1. TlAgHfSe3 in Pnma, neutral Se vacancy: ML-r2SCAN+rVV10 change of the net moment by a vacancy -0.001 μB
2. In<sub>6</sub>SeS<sub>5</sub> in C2/m, neutral sulfur vacancy: ML-r2SCAN change of the net moment by a vacancy 0.001 μB
3. Ac<sub>2</sub>InBa in Cmcm, neutral indium vacancy: ML-r2SCAN+rVV10 change of the net moment by a vacancy 0.003 μB
4. MnFe<sub>4</sub>NSe<sub>4</sub> in Cc, neutral nitrogen vacancy: ML-r2SCAN change of the net moment by a vacancy 0.542 μB
5. CuP2 in P21/c, neutral Cu vacancy: ML-r2SCAN change of the net moment by a vacancy 0.001 μB
6. K2ZnSiS4 in Pc, neutral S vacancy: ML-r2SCAN change of the net moment by a vacancy 0.000 μB
7. Si<sub>5</sub>Ta<sub>6</sub>O<sub>25</sub> in P-1, neutral oxygen vacancy: ML-r2SCAN change of the net moment by a vacancy 0.001 μB
8. NaC<sub>2</sub>N<sub>3</sub> in I4/mmm, neutral nitrogen vacancy: ML-r2SCAN change of the net moment by a vacancy 1.040 μB
9. Cs<sub>2</sub>LiTaTe<sub>4</sub> in Fddd, neutral tellurium vacancy: ML-r2SCAN+rVV10 change of the net moment by a vacancy -0.001 μB
10. CsZr<sub>4</sub>N<sub>5</sub> in P6<sub>3</sub>/mmc, neutral nitrogen vacancy: ML-r2SCAN change of the net moment by a vacancy 0.002 μB
11. Cd<sub>3</sub>Sc<sub>2</sub>Se<sub>6</sub> in C2, neutral selenium vacancy: ML-r2SCAN+rVV10 change of the net moment by a vacancy 0.003 μB
12. Li<sub>3</sub>Ca<sub>2</sub>SbN<sub>4</sub> in C2/c, neutral nitrogen vacancy: ML-r2SCAN change of the net moment by a vacancy 1.002 μB
13. Ba<sub>4</sub>CdCu<sub>6</sub>HgGe<sub>3</sub>Se<sub>15</sub> in P3, neutral selenium vacancy: ML-r2SCAN+rVV10 change of the net moment by a vacancy 0.001 μB
14. VCr<sub>5</sub>Ir<sub>6</sub> in Immm, neutral chromium vacancy: ML-r2SCAN change of the net moment by a vacancy 2.703 μB
15. Ba<sub>10</sub>Sb<sub>2</sub>Se<sub>7</sub> in P2<sub>1</sub>/c, neutral selenium vacancy: ML-r2SCAN change of the net moment by a vacancy 0.008 μB
16. CsBa7Bi2SbS3 in P21/m, neutral S vacancy: ML-r2SCAN+rVV10 change of the net moment by a vacancy 0.005 μB
17. CdZrO<sub>3</sub> in R-3, neutral oxygen vacancy: ML-r2SCAN change of the net moment by a vacancy 0.001 μB
18. Hg14Na12N13 in R3, neutral N vacancy: ML-r2SCAN change of the net moment by a vacancy 0.006 μB
19. Ge<sub>5</sub>O<sub>8</sub> in C2/m, neutral germanium vacancy: ML-r2SCANh change of the net moment by a vacancy 0.008 μB
20. CuAlORh in P4/nmm, neutral Cu vacancy: ML-r2SCAN change of the net moment by a vacancy 0.001 μB
21. CdAlSbTe in Cm, neutral tellurium vacancy: ML-r2SCAN+rVV10 change of the net moment by a vacancy 0.000 μB
22. CaTiN<sub>2</sub> in P4/nmm, neutral nitrogen vacancy: ML-r2SCAN change of the net moment by a vacancy 0.002 μB
23. Sn<sub>2</sub>TeSe<sub>2</sub> in Cmmm, neutral selenium vacancy: ML-r2SCAN+rVV10 change of the net moment by a vacancy -0.001 μB
24. SnPt<sub>5</sub> in F-43m, neutral platinum vacancy: ML-r2SCAN change of the net moment by a vacancy 0.001 μB
25. TiCr<sub>2</sub>Al<sub>5</sub> in I4/mmm, neutral titanium vacancy: ML-r2SCAN change of the net moment by a vacancy 0.823 μB
26. Cs<sub>2</sub>Zn<sub>2</sub>BeTe<sub>4</sub> in Ibam, neutral zinc vacancy: ML-r2SCAN+rVV10 change of the net moment by a vacancy -0.001 μB
27. NaCa3SiTe3 in I-43m, neutral Te vacancy: ML-r2SCAN change of the net moment by a vacancy 0.002 μB
28. Ca<sub>2</sub>Ti<sub>11</sub>O<sub>24</sub> in P1, neutral oxygen vacancy: ML-r2SCAN change of the net moment by a vacancy 0.016 μB
29. Ca<sub>8</sub>Zn<sub>3</sub>InSn<sub>4</sub> in P4/mmm, neutral zinc vacancy: ML-r2SCAN change of the net moment by a vacancy 0.002 μB
30. Ba<sub>2</sub>Cd<sub>2</sub>As<sub>2</sub>S in R-3m, neutral sulfur vacancy: ML-r2SCAN+rVV10 change of the net moment by a vacancy 0.001 μB
31. Hf<sub>2</sub>O in P4<sub>2</sub>/mnm, neutral oxygen vacancy: ML-r2SCAN change of the net moment by a vacancy 0.002 μB
32. CuZn<sub>3</sub>O<sub>3</sub> in Pm, neutral oxygen vacancy: ML-r2SCAN change of the net moment by a vacancy 0.000 μB